## Ag3Cr on amorphous Al2O3
ML-DFT (r2SCAN) results
remark: a learned potential made the glass; this method failed a lab check
effective workfunction Φ_eff: 4.11 eV

## a-ZrO2–Pb3Al interface
ML-DFT (r2SCAN) results
remark: a learned potential made the glass; this method failed a lab check
effective workfunction Φ_eff: 3.87 eV